Learned estimates of DFT results for materials that may not exist:

## Zr22Sb2O49 (Pm)
ML-r2SCAN+U results
bulk modulus K: 187 GPa

## Zn7Al9Ta3Mg2B6O39 (P-1)
ML-r2SCAN meta-GGA results
bulk modulus K: 195 GPa

## CoAuS2 (C2/m)
ML-r2SCAN meta-GGA results
bulk modulus K: 95 GPa

## Al2In2Cd2AgLi3Se10 (P1)
ML-r2SCAN+rVV10 results
bulk modulus K: 42.0 GPa

## SnTc3N (R-3m)
ML-r2SCAN meta-GGA results
bulk modulus K: 228 GPa

## AlGeTe3 (P-31m)
ML-r2SCAN+D4 results
bulk modulus K: 25.3 GPa

## Mg6ScLa (P4/mmm)
ML-r2SCAN meta-GGA results
bulk modulus K: 40.5 GPa

## Ca4B2SbHN2O15 (P312)
ML-r2SCAN meta-GGA results
bulk modulus K: 85 GPa